Estimates, from a fitted model

compound | ML-estimated total thermal conductivity [W/mK]
BiFNiPbS3 [P4/nmm, no. 129]: 0.8
DyO6Sm2Tb: 1.9
CNaO6SbZn: 2.4
CaF4Fe: 2.3
Al0.1Ga0.9AgO2 [Pna2_1, no. 33]: 1.5
Ba3N8S6V6 [P-3, no. 147]: 3.5
GdLa3Sb4: 2.0
SbSe3Tl3: 0.32